amorphous B61Mg39 oxynitride with 32% N; ML-r2SCAN+rVV10 (remark: a learned potential made the glass); modulus of elasticity in tension: 92 GPa
amorphous 75SrO·25La₂O₃; ML-r2SCAN+rVV10 (remark: a learned potential made the glass); modulus of elasticity in tension: 57 GPa
amorphous W₅₄Ta₃₂Fe₁₄; ML-DFT (r2SCAN) (remark: a learned potential made the glass; the modulus is about 15% above a fully relaxed glass's); modulus of elasticity in tension: 185 GPa
amorphous Si₀.₇₆Ca₀.₁₉B₀.₀₅O₀.₇₁₄N₀.₇₁₄; ML-r2SCAN+rVV10 (remark: a learned potential made the glass); modulus of elasticity in tension: 126 GPa
amorphous 72TiO₂·28ZrO₂; ML-r2SCAN+rVV10 (remark: a learned potential made the glass); modulus of elasticity in tension: 129 GPa
amorphous Si₀.₅₈Ti₀.₂₁Y₀.₁₁Ba₀.₁O₁.₃₄₂N₀.₃₃₅; ML-r2SCAN+rVV10 (remark: a learned potential made the glass); modulus of elasticity in tension: 94 GPa
amorphous As23Ge31Te46; ML-r2SCAN+rVV10 (remark: a learned potential made the glass); modulus of elasticity in tension: 25 GPa
amorphous 72.5WO₃·17Bi₂O₃·10.5TeO₂; ML-r2SCAN+rVV10 (remark: a learned potential made the glass); modulus of elasticity in tension: 39 GPa
amorphous Te15Sn72Se13; ML-r2SCAN+rVV10 (remark: a learned potential made the glass); modulus of elasticity in tension: 36 GPa
amorphous Al68B16Si16 oxide; ML-r2SCAN+rVV10 (remark: a learned potential made the glass); modulus of elasticity in tension: 118 GPa
amorphous Nb79Bi15Sr6 oxide; ML-r2SCAN+rVV10 (remark: a learned potential made the glass); modulus of elasticity in tension: 63 GPa
amorphous Si₀.₆₂Al₀.₂₃Zr₀.₁₅O₁.₀₄₃N₀.₅₆₁; ML-r2SCAN+rVV10 (remark: a learned potential made the glass); modulus of elasticity in tension: 139 GPa
amorphous Pt62Zr38 oxynitride with 43% N; ML-r2SCAN+rVV10 (remark: a learned potential made the glass); modulus of elasticity in tension: 116 GPa
amorphous Ti91Ge9 oxide; ML-r2SCAN+rVV10 (remark: a learned potential made the glass); modulus of elasticity in tension: 117 GPa
amorphous Hf₂₀As₄₆Se₃₄; ML-r2SCAN+rVV10 (remark: a learned potential made the glass); modulus of elasticity in tension: 36 GPa
amorphous Fe₇₄Zr₁₇Co₉; ML-DFT (r2SCAN) (remark: a learned potential made the glass; the modulus is about 15% above a fully relaxed glass's); modulus of elasticity in tension: 127 GPa
amorphous Zr85Fe15 oxynitride with 61% N; ML-r2SCAN+rVV10 (remark: a learned potential made the glass); modulus of elasticity in tension: 148 GPa
amorphous Al₃₅C₂₀N₃₀H₁₅ (2.278 g/cm3); ML-r2SCAN+rVV10 (remark: a learned potential made the glass); modulus of elasticity in tension: 196 GPa
amorphous 36.1In₂O₃·43.5SnO₂·20.4ZrO₂; ML-r2SCAN+rVV10 (remark: a learned potential made the glass); modulus of elasticity in tension: 117 GPa
amorphous S83Fe14Ge3 oxide; ML-r2SCAN+rVV10 (remark: a learned potential made the glass); modulus of elasticity in tension: 45 GPa
amorphous 39.6Al₂O₃·29.9SiO₂·20.9CaO·9.7P₂O₅; ML-r2SCAN+rVV10 (remark: a learned potential made the glass); modulus of elasticity in tension: 90 GPa
amorphous 56.4GeO₂·37.2HfO₂·6.4Nb₂O₅; ML-r2SCAN+rVV10 (remark: a learned potential made the glass); modulus of elasticity in tension: 78 GPa
amorphous Zr₁₂Sb₁₈Se₇₀; ML-r2SCAN+rVV10 (remark: a learned potential made the glass); modulus of elasticity in tension: 22 GPa
amorphous 77.1HfO₂·11.7Al₂O₃·11.2ZrO₂; ML-r2SCAN+rVV10 (remark: a learned potential made the glass); modulus of elasticity in tension: 152 GPa